Estimated by a model fitted to DFT

alpha-aluminum oxide in R3̄c, hafnium-cadmium pair (Hf_Al–Cd_Al) by ML-predicted hybrid DFT (HSE06) → binding energy (positive if they attract) (Cd_Al(-1) + Hf_Al(-1) → Cd_Al–Hf_Al(-2)) 0.04 eV
3C-SiC in F-43m, Ti on C's site next to Ti on C's site by ML-hybrid DFT (HSE06) → binding energy (positive if they attract) (between neutral defects) 0.26 eV
gallium nitride, hydrogen-rhenium pair (Hᵢ–Re_Ga) by ML-predicted hybrid DFT (HSE06) → binding energy (positive if they attract) (between neutral defects) 1.72 eV
HZO in Pc, vacancy-magnesium pair (V_O–Mg_Zr), atomically ordered alloy by ML-estimated hybrid DFT (HSE06) → binding energy (positive if they attract) (Mg_Zr(-2) + v_O(+2) → Mg_Zr–v_O(0)) 1.44 eV
monoclinic hafnia in P2₁/c, tantalum-niobium pair (Ta_Hf–Nb_Hf) by estimated hybrid DFT (HSE06) → binding energy (positive if they attract) (Fermi level at mid-gap) -0.15 eV
hafnium silicate in I4₁/amd, fluorine-aluminum pair (Fᵢ–Al_Hf) by ML-hybrid DFT (HSE06) → binding energy (positive if they attract) (Al_Hf(0) + F_i(+1) → Al_Hf–F_i(+1)) 1.28 eV
magnesium oxide, oxygen divacancy (V_O–V_O) by ML-hybrid DFT (HSE06) → binding energy (positive if they attract) (v_O(+1) + v_O(+2) → v_O–v_O(+3)) -0.71 eV
h-boron nitride, rhenium-chlorine pair (Re_B–Cl_N) by estimated hybrid DFT (HSE06) → binding energy (positive if they attract) (Cl_N(-1) + Re_B(-1) → Cl_N–Re_B(-2)) 3.37 eV
beta-gallium(III) oxide, chromium-niobium pair (Crᵢ–Nb_Ga) by estimated hybrid DFT (HSE06) → binding energy (positive if they attract) (between neutral defects) 0.55 eV
gallium phosphide, manganese-carbon pair (Mn_Ga–C_Ga) by estimated hybrid DFT (HSE06) → binding energy (positive if they attract) (between neutral defects) 1.6 eV
rutile germania in P4₂/mnm, antimony-boron pair (Sb_Ge–B_Ge) by surrogate hybrid DFT (HSE06) → binding energy (positive if they attract) (B_Ge(-1) + Sb_Ge(+1) → B_Ge–Sb_Ge(0)) 0.63 eV
wurtzite AlN in P63mc, Cl on N's site next to Si on Al's site by ML-estimated hybrid DFT (HSE06) → binding energy (positive if they attract) (Cl_N(0) + Si_Al(-1) → Cl_N–Si_Al(-1)) 1.58 eV
gallium arsenide, tungsten-molybdenum pair (W_Ga–Mo_Ga) by ML-predicted hybrid DFT (HSE06) → binding energy (positive if they attract) (Mo_Ga(+1) + W_Ga(+1) → Mo_Ga–W_Ga(+2)) 0.06 eV
monoclinic ZrO2 in P21/c, Sn on Zr's site next to interstitial Cr by ML-hybrid DFT (HSE06) → binding energy (positive if they attract) (Fermi level at the host's own trapped hole's level) 0.14 eV
bixbyite yttria, carbon-calcium pair (Cᵢ–Ca_Y) by estimated hybrid DFT (HSE06) → binding energy (positive if they attract) (Ca_Y(-1) + C_i(-2) → Ca_Y–C_i(-3)) -0.46 eV
low quartz (silica), fluorine-bromine pair (F_O–Br_O) by estimated hybrid DFT (HSE06) → binding energy (positive if they attract) (Br_O(-1) + F_O(-1) → Br_O–F_O(-2)) 0.13 eV
tetragonal STO, phosphorus-magnesium pair (P_Ti–Mg_Sr) by ML-predicted hybrid DFT (HSE06) → binding energy (positive if they attract) (Fermi level at the conduction band's bottom) 0.02 eV
silicon, manganese-phosphorus pair (Mnᵢ–P_Si) by surrogate hybrid DFT (HSE06) → binding energy (positive if they attract) (P_Si(+1) + Mn_i(+1) → P_Si–Mn_i(+2)) -0.32 eV
molybdenite (molybdenum disulphide) in P6₃/mmc, chlorine-chlorine pair (Clᵢ–Cl_S) by surrogate hybrid DFT (HSE06) → binding energy (positive if they attract) (Cl_S(+1) + Cl_i(0) → Cl_S–Cl_i(+1)) 0.45 eV
zinc oxide, yttrium-carbon pair (Y_Zn–C_O) by ML-estimated hybrid DFT (HSE06) → binding energy (positive if they attract) (C_O(+2) + Y_Zn(+1) → C_O–Y_Zn(+3)) -0.73 eV
2H-tungsten disulfide, chlorine-cadmium pair (Cl_S–Cd_W) by ML-predicted hybrid DFT (HSE06) → binding energy (positive if they attract) (Fermi level at the valence band's top) 1.02 eV
CuAu-I ordered InGaAs₂ in P4̄m2, indium-tin pair (Inᵢ–Sn_Ga), atomically ordered alloy by ML-hybrid DFT (HSE06) → binding energy (positive if they attract) (Fermi level at mid-gap) -0.23 eV
zinc-blende SiGe in F-43m, Pt on Ge's site next to interstitial C, an ordered alloy by estimated hybrid DFT (HSE06) → binding energy (positive if they attract) (Pt_Ge(-1) + C_i(0) → Pt_Ge–C_i(-1)) 1.35 eV
rhombohedral LaAlO3 in R-3c, F on O's site next to S on O's site by estimated hybrid DFT (HSE06) → binding energy (positive if they attract) (Fermi level at the valence band's top) -0.66 eV